{"compound": "tetragonal Hf2Ge(101) contact on post-perovskite CaPtO3(011)", "method": "ML-r2SCAN+rVV10 with HSE06 band edges", "remark": "this method failed a lab check", "electron barrier [eV]": 1.47}
{"compound": "Ba20OSe19", "space_group": "P-1", "method": "ML-r2SCAN+rVV10", "bulk modulus [GPa]": 38.8}
{"compound": "indium gallium telluride InGa2Te3", "space_group": "C2/m", "system": "Ir_Te center", "method": "ML-r2SCAN+rVV10 with HSE06 band edges", "remark": "further charges may be stable", "transition level above valence band (0/-1) [eV]": 0.41}
{"compound": "Ca2SO9TeH2", "space_group": "P2_1/m", "method": "ML-DFT (r2SCAN)", "electronic permittivity by r2SCAN": 2.85}
{"compound": "InGeBi2", "space_group": "I-42d", "system": "(102) surface plane", "method": "ML-DFT (r2SCAN)", "work function [eV]": 4.19}
{"compound": "amorphous Bi87Zr13 oxide", "method": "ML-r2SCAN+rVV10", "remark": "a learned potential made the glass", "density [g/cm³]": 8.00}
{"compound": "Pt3Cu7Ga6Ta6Ba2", "space_group": "Pmm2", "method": "ML-DFT (r2SCAN)", "bulk modulus [GPa]": 104}
{"compound": "Rb2KAlP2", "space_group": "Ibam", "system": "interstitial Zn", "method": "an ML model of the study of a defect (r2SCAN, against HSE06's band edges)", "remark": "further charges may be stable", "defect's formation energy in mid-gap, under the growth that favours it [eV]": 1.91}